Compound, Method, Remark, Barrier height ΦBn [eV]
PdAs2(110) [Pa-3] deposited on CaTe(100) [Fm-3m], ML-r2SCAN+rVV10 with HSE06 band edges, this method failed a lab check, 1.30
Mo(110) [Im-3m] deposited on Ca2SnO4(010) [Pbam], ML-r2SCAN+rVV10 with HSE06 band edges, this method failed a lab check, 0.66
NbRu(101) [P4/mmm] deposited on BeSe(110) [F-43m], ML-r2SCAN+rVV10 with HSE06 band edges, this method failed a lab check, 1.26
"CuSe2(101) [Pnnm] deposited on K2Se(111) [Fm-3m], lattice match 3", ML-r2SCAN+rVV10 with HSE06 band edges, this method failed a lab check, 2.59
TiSi2(010) [Cmcm] deposited on Cu2MgSiS4(110) [Pmn21], ML-r2SCAN+rVV10 with HSE06 band edges, this method failed a lab check, 1.53
NiAs(10-10) [P63/mmc] deposited on GeSe(100) [Pnma], ML-r2SCAN+rVV10 with HSE06 band edges, this method failed a lab check, 0.95
P63/mmc Os(10-11) on Im-3 IrSb3(110), ML-r2SCAN+rVV10 with HSE06 band edges, this method failed a lab check, 0.66
ZrAl3(101) [I4/mmm] deposited on AgGaSe2(101) [I-42d], ML-r2SCAN+rVV10 with HSE06 band edges, this method failed a lab check, 0.22